According to ML-HSE06, a Bi-on-Sn antisite in orthorhombic SnBi2O5 in Cmc21, orthorhombic (remark: further charges may be stable) has an acceptor ionization energy (0/-) of 1.09 eV.
According to ML-r2SCAN, the (10-10) surface plane of trigonal AuPd15Sc3Zr in P-3, trigonal has a surface energy per unit area of 1.69 J/m^2.
According to ML-PBEsol, a neutral N vacancy in orthorhombic Ti2CrNaN4 in Imma, orthorhombic (μ_N at the N-rich limit) has an energy of formation of 1.30 eV.
According to ML-r2SCAN, Gd3Si5 in contact with β-Ga2O3(-201) has a specific interface energy γi of -3.37 J/m^2.
According to ML-r2SCAN+rVV10, Pm-3m RuAl(100) on Cmcm CaAg(001) (remark: this method failed a lab check) has a work of separation W_sep of 3.24 J/m^2.
At the ML-r2SCAN+rVV10 with HSE06 band edges level, the cubic AuZn(111)/X1-La2SiO5(010) interface, lattice match 3 (remark: this method failed a lab check) shows an Ec − EF at the interface of 2.58 eV.
At the ML-r2SCAN+U level, triclinic C4H20MnN2O10S2 in P-1, triclinic (temperature: 300 K) shows a lattice thermal conductivity κl in the absence of isotopic disorder of 1.50 W m-1 K-1.
At the ML-r2SCAN level, a neutral C vacancy in triclinic Au2CSe in P1, triclinic (μ_C at the C-rich limit) shows an energy of formation of 2.27 eV.
According to ML-r2SCAN, In5Sb in Cmmm has a predicted energy gap of 0.00 eV.
At the ML-r2SCAN+U level, the (1 0 0) surface plane of monoclinic WRb2F5 in C2/c, monoclinic shows a surface energy per unit area of 0.25 J/m^2.
According to an ML model of a learned potential, amorphous Si51Ti49 oxynitride with 13% N has a ρ of 3.11 g/cm³.
At the ML-r2SCAN with HSE06's shift level, amorphous 49.1ZrO2–36.6HfO2–14.3La2O3 (mol%) (remark: a learned potential made the glass; this method failed a lab check) shows a predicted E_Tauc of 5.26 eV.
At the ML-r2SCAN+rVV10 level, bilayer SiS2 (remark: this method failed a lab check) shows an ideal work of separation of 0.232 J/m^2.
At the ML-r2SCAN level, amorphous SiO2/HfO2 with an oxide layer of 75% Na and 25% W (remark: a learned potential made the glass; this method failed a lab check; the HfO2 is largely crystalline) shows a Vth shift of -1.351 V.
At the ML-r2SCAN with HSE06 band edges level, a Ra-on-Mg antisite in orthorhombic MgRaO2 in Cmcm, orthorhombic (remark: further charges may be stable) shows a trap level Et − Ev (+/0) of 1.00 eV.
According to ML-r2SCAN, amorphous 36.1Al2O3–43.5SiO2–20.4HfO2 (mol%) (remark: a learned potential made the glass) has a static dielectric constant of 8.0.